Values estimated by a neural network for materials that may not exist (not first-principles results).

We ran ML-RPBE on an Al$_{5}$Ga$_{3}$(110) slab in Cmmm and found that its H adsorption energy (RPBE) is 0.18 eV.
We ran an ML model of the study of adsorption in HSE06 (starting from r2SCAN+rVV10's structures) on a Sr$_{4}$Se$_{3}$S(001) slab in P$\bar{1}$ and found that its adsorption energy E$_{ads}$ of CO calculated with the HSE06 hybrid functional is -0.26 eV.
When a Zn$_{3}$Mn(100) slab in Fm$\bar{3}$m is calculated with an ML model of the study of adsorption in HSE06+D4 (starting from r2SCAN's structures), the H adsorption energy (HSE06+D4) is -0.27 eV.
We ran ML-RPBE on the (10-13) surface of Ti2Au2N in P-3m1 and found that its ΔE$_{ads}$(CO) at the RPBE level is -1.14 eV.